| crystal | method | remark | threshold shift [V] |
|---|---|---|---|
| a-SiO2/a-HfO2 heterostructure with a ternary oxide interlayer of 50 cation% Eu and 50 cation% Sr | ML-r²SCAN | a learned potential made the glass; this method failed a lab check; the HfO2 is largely crystalline | -0.84 |
| amorphous SiO2/HfO2 with an oxide layer of 75% Be and 25% Sm | ML-r²SCAN | a learned potential made the glass; this method failed a lab check; the HfO2 is largely crystalline | -0.11 |
| a-SiO2/a-HfO2 heterostructure with a ternary oxide interlayer of 50 cation% Gd and 50 cation% Zr | ML-r²SCAN | a learned potential made the glass; this method failed a lab check; the HfO2 is largely crystalline | -0.26 |
| a-SiO2/a-HfO2 heterostructure with a ternary oxide interlayer of 75 cation% Sn and 25 cation% Gd | ML-r²SCAN | a learned potential made the glass; this method failed a lab check; the HfO2 is largely crystalline | -0.12 |
| a-SiO2/a-HfO2 heterostructure with a ternary oxide interlayer of 75 cation% Ga and 25 cation% Hg | ML-r²SCAN | a learned potential made the glass; this method failed a lab check; the HfO2 is largely crystalline | -0.29 |
| a-SiO2/a-HfO2 heterostructure with a ternary oxide interlayer of 50 cation% C and 50 cation% Pa | ML-r²SCAN | a learned potential made the glass; this method failed a lab check; the HfO2 is largely crystalline | -0.39 |
| a-SiO2/a-HfO2 heterostructure with a ternary oxide interlayer of 75 cation% Ra and 25 cation% Dy | ML-r²SCAN | a learned potential made the glass; this method failed a lab check; the HfO2 is largely crystalline | -0.94 |
| a-SiO2/a-HfO2 heterostructure with a ternary oxide interlayer of 75 cation% U and 25 cation% Sr | ML-r²SCAN | a learned potential made the glass; this method failed a lab check; the HfO2 is largely crystalline | -0.35 |